Estimates from a network trained on simulations for known or invented materials (not first-principles results)

ML-r2SCAN gives La<sub>6</sub>Gd<sub>2</sub>GeO<sub>14</sub> (space group No. 15) an energy of the next conduction band above the lowest one of 0.22 eV.

ML-r2SCAN gives YBe<sub>3</sub>O<sub>8</sub> (space group No. 160) a ρ<sub>calc</sub> of 3.33 g/cm3.

ML-r2SCAN predicts that WNiPt<sub>2</sub> (space group No. 47) has an rms electron group velocity at E<sub>F</sub> of 5.17 ×10⁵ m/s.

ML-r2SCAN+U predicts that Pb<sub>2</sub>VO(MnO<sub>4</sub>)<sub>2</sub> (space group No. 14) has an effective mass of holes in the c direction of 3.4 m0.

ML-r2SCAN predicts that YPdCuRu (space group No. 160) has an elastic modulus c<sub>11</sub> of 215 GPa.

ML-r2SCAN gives Rh<sub>3</sub>Pd<sub>7</sub>Sn<sub>2</sub> (space group No. 139) a smallest principal plasma frequency of 3.04 eV.

ML-r2SCAN+U gives the (110) surface of CrVBiO6 (space group P42nm) (from the bulk band edges) an electron affinity χ of 5.93 eV.

ML-r2SCAN+rVV10 predicts that RhIr<sub>3</sub>RuIn<sub>3</sub> (space group No. 227) has a ρ<sub>calc</sub> of 14.5 g/cm3.